According to an ML model of a dielectric-dependent hybrid + spin-orbit coupling, a PbTiO3/AgNb0.75Sb0.25O3 heterostructure on AgNb0.75Sb0.25O3(001) (remark: this method failed a lab check) has a conduction band discontinuity ΔEc (positive if higher in AgNb0.75Sb0.25O3) of -0.44 eV.

According to an ML model of a dielectric-dependent hybrid + spin-orbit coupling, K0.5Ag0.5SbO3/Ba0.5Sr0.5TiO3 on KSbO3(001) (remark: this method failed a lab check) has a conduction band discontinuity ΔEc (positive if higher in Ba0.5Sr0.5TiO3) of 1.93 eV.

According to an ML model of a dielectric-dependent hybrid + spin-orbit coupling, a β-(Al0.25Ga0.75)2O3/β-Al0.75In0.25GaO3 heterostructure on β-Al0.25Ga1.75O3(001) (remark: this method failed a lab check) has a conduction band discontinuity ΔEc (positive if higher in β-Al0.75In0.25GaO3) of 0.04 eV.

According to an ML model of a dielectric-dependent hybrid + spin-orbit coupling, a La0.5Y0.5Al0.25Sc0.75O3/BaTiO3 heterostructure on SrTiO3(001) (remark: this method failed a lab check) has a conduction band discontinuity ΔEc (positive if higher in BaTiO3) of -3.04 eV.

According to an ML model of a dielectric-dependent hybrid + spin-orbit coupling, LaScO3/K0.5Ag0.5NbO3 on LSAT(001) (remark: this method failed a lab check) has a conduction band discontinuity ΔEc (positive if higher in K0.5Ag0.5NbO3) of -3.31 eV.

At the ML model of a dielectric-dependent hybrid + spin-orbit coupling level, a Ba0.5Pb0.5SnO3/KTa0.5Nb0.5O3 heterostructure on Ba0.5Pb0.5Zr0.5Ti0.5O3(001) (remark: this method failed a lab check) shows a conduction band discontinuity ΔEc (positive if higher in KTa0.5Nb0.5O3) of 0.15 eV.

At the ML model of a dielectric-dependent hybrid + spin-orbit coupling level, a PbHfO3/Y0.5Bi0.5ScO3 heterostructure on NaNbO3(001) (remark: this method failed a lab check) shows a conduction band discontinuity ΔEc (positive if higher in Y0.5Bi0.5ScO3) of 1.32 eV.

According to an ML model of a dielectric-dependent hybrid + spin-orbit coupling, Na0.5Ag0.5NbO3/PbTiO3 on GdScO3(001) (remark: this method failed a lab check) has a conduction band discontinuity ΔEc (positive if higher in PbTiO3) of 0.32 eV.